Estimates, from a fitted model

For each compound: ML-estimated direct gap [electron volts]; ML-estimated formation enthalpy [eV/atom]
Fe2Mn2SiO7, 2.04 -2.18
CuHoSrS3, 2.66 -1.92
ZnAl0.5Ga1.5O4, 5.43 -2.42
cubic Cd0.17Zn0.83O (Fm-3m), 2.98 -1.69
GaP0.98Bi0.02 (F-43m), 2.28 -0.50
AlP2H15C5Cl4, 5.74 -0.36
Ge0.19Sn0.81S, 1.37 -0.49
SiAg2S3, 2.91 -0.49
BiAgRb2Br6, 2.64 -1.22
Ge0.96Sb0.04, 0.68 0.02
trigonal BaCd0.4Mg1.6As2 (P-3m1), 1.68 -1.00
Ba2AsBiS5, 2.11 -1.24
FeGe2Sb8S15, 1.20 -0.32
Cs2AgBiBr2.23I3.77, 2.18 -1.08
V2BaS4, 0.95 -1.51
C2O3, 4.94 -0.96
K2PdGe2, 1.26 -0.35
orthorhombic TlYSrSe3 (Pnma), 2.40 -1.77
Sn0.9In0.1S, 1.29 -0.49
Cd3Se2Cl2, 3.20 -0.94
RhAu3Se4, 0.81 -0.15
Na3B2P3, 2.12 -0.38
K2Yb2Ho4Ag2Se11, 1.12 -1.73
Cs2AgBiBr2.1I3.9, 2.16 -1.07